# Estimates from a network trained on simulations for materials that may not exist (not calculations)

ML-DFT (r2SCAN) run on orthorhombic La₂MnZn₃ (Pmm2) finished: ε′(633 nm) = -8.2
ML-DFT (r2SCAN) run on rhombohedral SiTiV₆ (R-3m) finished: ε′(633 nm) = 0.9
ML-DFT (r2SCAN) run on monoclinic Au₂Ca₃Pd₂ (C2/m) finished: ε′(633 nm) = -4.8
ML-DFT (r2SCAN) run on CaPdZnGe2 (I-4m2) finished: ε′(633 nm) = 4.2